Machine-learning estimates, not calculations

A single Hf atom replacing Ga and In occupying one Ga site side by side in wurtzite GaN was studied in ML-predicted HSE06, where its binding energy with pair and constituents neutral equals 0.02 eV.
Within ML-predicted HSE06, a complex of a Si atom occupying a P site and W at an In site in cubic InP in F-43m is found to have an energy lowering upon pairing, Si_P(-1) + W_In(+2) → Si_P–W_In(+1) of 1.02 eV.
Within ML-predicted HSE06, an extra, interstitial Mn atom beside B on the Y site in bixbyite Y2O3 is found to have a binding energy (positive if they attract) (B_Y(0) + Mn_i(+3) → B_Y–Mn_i(+3)) of 1.74 eV.
Within surrogate HSE06, the Ga_B-Zr_B complex in bulk hexagonal BN is found to have a binding energy associated with Ga_B(0) + Zr_B(-1) → Ga_B–Zr_B(-1) of 0.9 eV.
Within surrogate HSE06, Se occupying one C site immediately neighbouring Sc at a site normally held by Si in 4H-SiC in P63mc is found to have a binding energy (positive if they attract) (Sc_Si(-1) + Se_C(0) → Sc_Si–Se_C(-1)) of 0.5 eV.
An O atom at an interstitial site beside C at a Ge site in zinc-blende SiGe (an ordered alloy) was studied in ML-predicted HSE06, where its binding energy (positive if they attract) (between neutral defects) equals 0.65 eV.
Within ML-HSE06, substitutional Se on the O site with C at a site normally held by Al as its nearest neighbour in α-Al2O3 is found to have a binding energy of the complex formed via C_Al(0) + Se_O(0) → C_Al–Se_O(0) of 1.88 eV.
Within ML-predicted HSE06, Nb at a site normally held by B in the first coordination shell of a single Ti atom replacing B in cubic BAs is found to have a binding energy with the Fermi level at the conduction band's bottom of 0.35 eV.
Within surrogate HSE06, a Li_i interstitial next to interstitial nitrogen in rutile TiO2 is found to have an association energy for Li_i(+1) + N_i(+1) → Li_i–N_i(+2) of 0.16 eV.
Within surrogate HSE06, Te at a site normally held by O in the first coordination shell of substitutional S on the O site in rock-salt MgO is found to have a binding energy (positive if they attract) (S_O(+1) + Te_O(+2) → S_O–Te_O(+3)) of 1.09 eV.
Within ML-HSE06, C on O's site next to interstitial Li in polar orthorhombic HfO2 in Pca21 is found to have a binding energy (attraction positive) for C_O(+6) + Li_i(+1) → C_O–Li_i(+7) of -0.97 eV.
The nearest-neighbour pair of one Mn atom in an interstitial position and the N-on-C substitution in cubic diamond (C) was studied in surrogate HSE06, where its stabilization energy of the pair in N_C(0) + Mn_i(+1) → N_C–Mn_i(+1) equals 2.96 eV.
Within ML-estimated HSE06, interstitial iron beside a Bi_Ge substitution in diamond-cubic Ge in Fd-3m is found to have a binding energy (positive if they attract) (between neutral defects) of 0.05 eV.
A vacancy of O next to interstitial Fe in alpha-quartz SiO2 in P3221 was studied in ML-HSE06, where its binding energy (attraction positive) for v_O(0) + Fe_i(0) → v_O–Fe_i(0) equals 0.63 eV.
Within ML-predicted HSE06, the 1NN complex of one Bi atom in place of a host Si atom with one I atom in place of a host Si atom in diamond cubic Si in Fd-3m is found to have a charge-conserving binding energy for Bi_Si(+1) + I_Si(0) → Bi_Si–I_Si(+1) of 0.64 eV.
Within ML-estimated HSE06, a single Ge atom replacing O immediately neighbouring Ni substituting for Ge in quartz-type GeO2 is found to have a neutral binding energy of 4.38 eV.